Within ML-r²SCAN+rVV10, cubic AlAs(110) on a cubic Ni$_3$Ge(110) substrate, lattice match 2 (remark: this method failed a lab check) is found to have a work of separation (WoS) of 2.89 J/m².